amorphous Mg₀.₆₉Si₀.₃₁O₁.₃₁ was studied in ML-r²SCAN (remark: a learned potential made the glass), where its estimated energy gap including band tails equals 4.0 eV.
Within ML-r²SCAN, the interface between crystalline Mo₃ZrN₄ and a-SiO₂ (remark: a learned potential made the glass) is found to have a work of separation W_sep without relaxation of 1.1 J/m2.
Within ML-r²SCAN, Ni2VGe in P63/mmc is found to have a formation energy per atom of -0.3 eV per atom.
Within ML-r²SCAN, the (0001) surface plane of Pt₃Ta₂Mg₂ in P6/mmm is found to have a DFT-r2SCAN H₂O adsorption energy of -1.0 eV.
Within ML-r2SCAN with HSE06's shift, amorphous lanthanum zirconium oxynitride (Zr/(La+Zr) = 0.17, N/(N+O) = 0.43) (remark: a learned potential made the glass; this method failed a lab check) is found to have an estimated Tauc band gap of 2.8 eV.
Within ML-r2SCAN+U, NiMnO2(OH) in Cc is found to have a hole eff. mass of 3 mₑ.
MoZnBa₂O₆ in R3̄m was studied in ML-r2SCAN+U, where its compression modulus equals 120 GPa.
Within ML-HSE06 + spin-orbit coupling, the Hg₀.₃₇₅Zn₀.₅Cd₀.₁₂₅Te–Cd₀.₅Mg₀.₅Te heterointerface (substrate: CdTe(001)) (remark: this method failed a lab check) is found to have a band offset CBM(Cd₀.₅Mg₀.₅Te) − CBM(Hg₀.₃₇₅Zn₀.₅Cd₀.₁₂₅Te) of 0.8 eV.
Within ML-HSE, F vacancy in TaOF3 in Cmcm (remark: further charges may be stable) is found to have a (+1/0) CTL above the VBM of 4.8 eV.
amorphous Hf oxynitride with 19% N was studied in ML-r²SCAN (remark: a learned potential made the glass), where its static k value equals 22.
Al₆In₅ScO₁₈ in Cm was studied in ML-HSE06 with spin-orbit coupling where it matters, over all directions, where its electron band mass equals 0.4 mₑ.
Sr7Sc8O22(O2) in C2/m was studied in ML-DD-RSH-CAM, where its estimated VBM–CBM gap equals 6.2 eV.